Approximate values from a learned model for known or invented materials (not calculations).

Formula & Space group & System & Theory & Remark & Result \\
\hline
bilayer Mg3V4O10(OH)2 & - & - & ML-r²SCAN+rVV10 & this method failed a lab check & work of separation 0.575 J/m² \\
junction between Ga0.6875In0.3125P and Ga0.5Al0.5As on GaAs(001) & - & - & ML-HSE06 with spin–orbit coupling & this method failed a lab check & hole barrier from the first layer into the second -0.13 eV \\
BaRhSbO5 & C2/c, monoclinic & - & ML-DFT (r2SCAN) & - & mean electron mass 1.19 m_e \\
RbSO2Br & Pmmn, orthorhombic & - & ML-B3LYP & without LO-TO splitting & top optical phonon 1195 cm-1 \\
BaTa2O6 & C2/c & - & ML-DFT (r2SCAN) & - & electronic permittivity by r2SCAN 4.30 \\
Ca7Ti6Nb2O24 & R32, rhombohedral & (0001)-oriented surface, from the bulk band edges & ML-DFT (r2SCAN) & - & ionization energy 5.42 eV \\
KUBr6 & Cc, monoclinic & - & ML-r²SCAN+rVV10 & - & energy of formation -1.59 eV/atom \\
Na3BiO3 & I-43m, cubic & interstitial Bi, optimal growth conditions for forming the defect & ML-r²SCAN with HSE06 band edges & further charges may be stable & formation energy with Fermi level in mid gap 3.98 eV \\
ζ-Fe2N-type W2C(101)/Pt(111) interface & - & - & ML-r²SCAN+rVV10 & this method failed a lab check & work of separation 4.42 J/m² \\
ScMn4Al8 & I4/mmm, tetragonal & - & ML-r²SCAN+rVV10 & - & shear modulus 87 GPa \\
amorphous ZrN1.04O0.44 gate dielectric on GaN & - & - & ML-r²SCAN with hybrid band edges & a learned potential made the glass; this method failed a lab check & electron barrier 0.11 eV \\
TiPt3 & Pm-3m, cubic & (111)-oriented surface & ML-RPBE & - & adsorption energy of Cl by RPBE -1.22 eV \\
Hf2TiSe6 & C2/m, monoclinic & - & ML-r²SCAN+rVV10 & - & hole mass 0.36 m_e \\
LiAc2HfO6 & P2_1/c, monoclinic & - & ML-DFT (r2SCAN) & - & predicted band gap 0.00 eV \\
Co5Cu3Ti3GeO12 & P-1, triclinic & - & ML-r²SCAN+U & without LO-TO splitting & top optical phonon 712 cm-1 \\
AgAc5Te8 & F-43m, cubic & - & ML-r²SCAN and r²SCAN+rVV10 & - & static permittivity 12.3 \\